- tetragonal Sc₂HfTiIr₄ (I4/mmm): ML-DFT-r2SCAN plasma frequency ωp 5.0 eV
- orthorhombic Ti₁₈Nb₃ZnNi₆Rh₉ (Pmc2₁): ML-DFT-r2SCAN plasma frequency ωp 2.1 eV
- cubic Fe₂OAu (F-43m): ML-DFT-r2SCAN plasma frequency ωp 3.6 eV
- hexagonal InNi₃SnGe (P6/mmm): ML-DFT-r2SCAN plasma frequency ωp 5.3 eV
- orthorhombic Ga₁₀Re₄Ag₇Sn₂Ge (C222): ML-DFT-r2SCAN plasma frequency ωp 2.7 eV
- orthorhombic La₃Sn₅ (Cmcm): ML-DFT-r2SCAN plasma frequency ωp 2.5 eV
- Y6Mg5Ag (Cmmm): ML-DFT-r2SCAN plasma frequency ωp 2.9 eV
- PdGa2Al (Cmcm): ML-DFT-r2SCAN plasma frequency ωp 5.6 eV
- hexagonal Ti₄C₂SbTe (P-6m2): ML-DFT-r2SCAN plasma frequency ωp 3.8 eV
- orthorhombic Cu₅GaAg (Imma): ML-DFT-r2SCAN plasma frequency ωp 7.1 eV
- hexagonal Hf₂FeGa₃ (P6₃/mmc): ML-DFT-r2SCAN r2SCAN plasma frequency 2.3 eV
- orthorhombic Y₃ScIn (Cmcm): ML-DFT-r2SCAN plasma frequency ωp 2.0 eV